Approximate values from a learned model for real and hypothetical materials (not calculations)

Calculations on Fm-3m NaF(100) on P21/m HfS3(001) with ML-r2SCAN+rVV10 (remark: this method failed a lab check) yield a work of separation of 0.24 J/m².
With ML-r2SCAN+rVV10, we obtain for PbWO$_4$ (001) (scheelite structure) with a Pt (001) overlayer (remark: this method failed a lab check) a work of separation of 0.87 J/m².